Machine-learning estimates, not calculations

With ML-r2SCAN+rVV10, we obtain for P4/mmm MnPt(001) on P-43m Cu3VSe4(100) (remark: this method failed a lab check: work of separation) a work of separation W_sep of 1.83 J m-2. Calculations on P42/n Hf3Ge(110) on Im-3m Cs(110) with ML-r2SCAN+rVV10 yield a work of separation W_sep of 0.78 J m-2. With ML-r2SCAN+rVV10, we obtain for trigonal Nd2O2S(0001) with an antiperovskite Ti3InN(111) overlayer (remark: this method failed a lab check: work of separation) a work of separation W_sep of 1.73 J m-2. With ML-r2SCAN+rVV10, we obtain for La(111) on a CaF2(111) substrate (remark: this method failed a lab check: a work of adhesion's change between two substrates) a work of separation W_sep of 0.58 J m-2. With ML-r2SCAN+rVV10, we obtain for cubic Cu3NbSe4(100) with a tetragonal NbPd3(001) overlayer (remark: this method failed a lab check: work of separation) a work of separation W_sep of 1.94 J m-2. Calculations on cubic GaSb(100) with a cubic SrMg(100) overlayer with ML-r2SCAN+rVV10 (remark: this method failed a lab check: work of separation) yield a work of separation W_sep of 2.18 J m-2. With ML-r2SCAN+rVV10, we obtain for cubic HfB12(100) with an AlB2-type ThNi2(10-11) overlayer a work of separation W_sep of 3.97 J m-2. Calculations on monoclinic NbTe2(20-1) with an orthorhombic Co2Si(001) overlayer with ML-r2SCAN+rVV10 yield a work of separation W_sep of 1.28 J m-2. With ML-r2SCAN+rVV10, we obtain for cubic Ge(110) with a tetragonal Dy2O2Te(103) overlayer a work of separation W_sep of 1.02 J m-2. Calculations on bcc Nb(100) with a C15 NdPt2(100) overlayer with ML-r2SCAN+rVV10 yield a work of separation W_sep of 4.12 J m-2. Calculations on orthorhombic V2B3(111) with an orthorhombic PtSi(011) overlayer with ML-r2SCAN+rVV10 yield a work of separation W_sep of 2.64 J m-2. With ML-r2SCAN+rVV10, we obtain for trigonal SrMg2Bi2(0001) with a delafossite PtCoO2(0001) overlayer (remark: this method failed a lab check: work of separation) a work of separation W_sep of 3.07 J m-2. Calculations on P-6m2 MoP(0001) on Pm-3m YZn(111) with ML-r2SCAN+rVV10 yield a work of separation W_sep of 3.61 J m-2. Calculations on Cmcm LaRh(010) on Pnma NiSi(111) with ML-r2SCAN+rVV10 yield a work of separation W_sep of 2.48 J m-2. Calculations on defect chalcopyrite ZnIn2Te4(100) with a trigonal CuScS2(11-20) overlayer with ML-r2SCAN+rVV10 yield a work of separation W_sep of 0.61 J m-2. With ML-r2SCAN+rVV10, we obtain for Pm-3m LaCd(110) on I4/mmm HfH2(112) a work of separation W_sep of 1.96 J m-2. With ML-r2SCAN+rVV10, we obtain for R-3m KDyS2(10-14) on Fm-3m Ar(111) a work of separation W_sep of 0.11 J m-2. With ML-r2SCAN+rVV10, we obtain for hexagonal NbSe2(0001) with a C15 ZrW2(110) overlayer a work of separation W_sep of 2.57 J m-2. With ML-r2SCAN+rVV10, we obtain for hexagonal YCu5(10-10) with a tetragonal TiH2(101) overlayer a work of separation W_sep of 1.93 J m-2. With ML-r2SCAN+rVV10, we obtain for R-3m Pt3Te4(0001) on P6/mmm YGa2(10-11) a work of separation W_sep of 1.01 J m-2. With ML-r2SCAN+rVV10, we obtain for rock-salt NaI(100) with a tetragonal InBi(001) overlayer (remark: this method failed a lab check: work of separation) a work of separation W_sep of 0.19 J m-2. With ML-r2SCAN+rVV10, we obtain for hexagonal MoC(10-10) with a ZrSi2-type HfGe2(021) overlayer a work of separation W_sep of 2.62 J m-2. Calculations on orthorhombic Bi2GeO5(100) with a TiSi2-type RuAl2(001) overlayer with ML-r2SCAN+rVV10 yield a work of separation W_sep of 2.27 J m-2. With ML-r2SCAN+rVV10, we obtain for cubic RbI(110) with a tetragonal Hf3Ge(110) overlayer (remark: this method failed a lab check: work of separation) a work of separation W_sep of 0.71 J m-2.